ordered Sr1.5Ca3.5Zn8 in Fd-3m; ML-DFT (r2SCAN); E_f -0.25 eV per atom
amorphous Te61Se39; ML-r²SCAN+D3 (remark: a learned potential made the glass); formation energy 0.09 eV per atom
Sr3CoON2 in P4/mmm; ML-hybrid DFT (HSE06); ion-clamped dielectric constant 4.87
amorphous Ge12Sb24Se15S49; ML-r²SCAN+D3 (remark: a learned potential made the glass); estimated bandgap energy with band tails omitted 1.98 eV
two-layer Bi4Te3Se3 slab; ML-r²SCAN+rVV10 (remark: this method failed a lab check); energy per unit area required to separate the layers 0.292 J/m²
junction between AlAs0.5Sb0.5 and In0.8125Ga0.1875As0.3125P0.6875, strained to InP (001); ML-HSE06+SOC (remark: this method failed a lab check); conduction band discontinuity ΔEc (positive if higher in the second layer) -0.70 eV
V3Zn2C in P4_132; ML-r²SCAN, from the Fermi surface; ⟨ħω_p⟩ 1.61 eV
CaYMgNbO6 in Cmcm; ML-DFT (r2SCAN); elastic shear modulus 86 GPa
Al2Zn6Ga3Ir2Rh4 in F-43m; ML-r²SCAN, quasi-harmonic to first order; mean linear thermal expansion coefficient at 300 K from r2SCAN 11.7 ppm/°C
LiSi2B in P4_2/nmc, (001) surface plane; ML-DFT (r2SCAN); specific surface energy 1.58 J/m²
Fm-3m YP(100) on Aea2 Si2CN4(100); ML-r²SCAN+rVV10 with HSE06 band edges (remark: this method failed a lab check); Schottky barrier height for electrons 3.32 eV
BaGe on a β-Ga2O3(100) substrate; ML-DFT (r2SCAN); specific interface energy γi -2.04 J/m²